Surrogate-model predictions for real and hypothetical materials (not first-principles results):

crystal  functional  remark  n-type barrier height [eV]
AuPb3 contact on ZnS(110)  ML-r²SCAN with HSE06 band edges  this method failed a lab check  1.5
V2Ga5 on AlN(10-10)  ML-r²SCAN with HSE06 band edges  this method failed a lab check  2.5
YSe contact on AlN(000-1)  ML-r²SCAN with HSE06 band edges  this method failed a lab check  2.0
TiCo3 on SiGe(110)  ML-r²SCAN with HSE06 band edges  this method failed a lab check  0.6
Nb3Te contact on AlN(000-1)  ML-r²SCAN with HSE06 band edges  this method failed a lab check  2.2
TaV2 contact on BeTe(001)  ML-r²SCAN with HSE06 band edges  this method failed a lab check  2.0
Pd3B contact on InGaAs2(001)  ML-r²SCAN with HSE06 band edges  this method failed a lab check  0.1
Sc3RuC4 contact on GaAs(001)  ML-r²SCAN with HSE06 band edges  this method failed a lab check  0.3
ZrCr2 contact on AlN(000-1)  ML-r²SCAN with HSE06 band edges  this method failed a lab check  1.7
W5Si3 contact on Si(110)  ML-r²SCAN with HSE06 band edges  this method failed a lab check  0.5
Ta2B contact on Si(001), with Zn segregation  ML-r²SCAN with HSE06 band edges  this method failed a lab check  0.4
ErSi contact on SiGe(001)  ML-r²SCAN with HSE06 band edges  this method failed a lab check; 4f levels left out  0.5
Hf2Pd on ZnO(000-1)  ML-r²SCAN with HSE06 band edges  this method failed a lab check  -0.1
LaTe contact on ZnO(000-1)  ML-r²SCAN with HSE06 band edges  this method failed a lab check  0.3
BePd contact on ZnO(000-1)  ML-r²SCAN with HSE06 band edges  this method failed a lab check  0.3
PtSn4 on AlN(000-1)  ML-r²SCAN with HSE06 band edges  this method failed a lab check  2.9